{"formula": "chromic fluoride (CrF3)", "sg": "P6_3/m", "case": "sulfur replacing fluorine", "xc": "ML-hybrid DFT (HSE06)", "remark": "further charges may be stable", "(0/-1) level's depth below the conduction band minimum [eV]": 1.8}
{"formula": "TeSe5", "sg": "C2", "case": "Pt on Se's site", "xc": "ML-hybrid DFT (HSE06)", "remark": "further charges may be stable", "(0/-1) level's depth below the conduction band minimum [eV]": 0.4}